# A fitted model's guesses

Cd4Se3S in Pmm2
functional: ML-r²SCAN+rVV10
conduction-band effective mass along c: 0.112 mₑ

Br6 Li2 S1 in P-31m
functional: ML-r²SCAN+rVV10
conduction-band effective mass along c: 1.31 mₑ

Mg1 Na1 O3 in R3
functional: ML-r2SCAN
conduction-band effective mass along c: 3.8 mₑ

C12H8Cl2ZnN4 in P21/c
functional: ML-r²SCAN+rVV10
conduction-band effective mass along c: 4.5 mₑ

Ba3 Br1 In1 Te4 in P21/c
functional: ML-r²SCAN+rVV10
conduction-band effective mass along c: 0.72 mₑ

I6 Ti1 Zr1 in C2/m
functional: ML-r²SCAN+U+rVV10
conduction-band effective mass along c: 0.75 mₑ

Rb4TaPdO11 in P21/m
functional: ML-r2SCAN
conduction-band effective mass along c: 23.2 mₑ

F8 Sn2 Sr1 Tl2 in R-3m
functional: ML-r²SCAN+rVV10
conduction-band effective mass along c: 1.50 mₑ

Ag2 Cl1 F15 Mg2 in Immm
functional: ML-r2SCAN
conduction-band effective mass along c: 5.0 mₑ

RbMg4(PO4)3 in Pnnm
functional: ML-r2SCAN
conduction-band effective mass along c: 0.48 mₑ

B12 F1 H12 K3 in R-3m
functional: ML-r2SCAN
conduction-band effective mass along c: 0.55 mₑ

Ga2HfO5 in P4/mmm
functional: ML-r2SCAN
conduction-band effective mass along c: 0.44 mₑ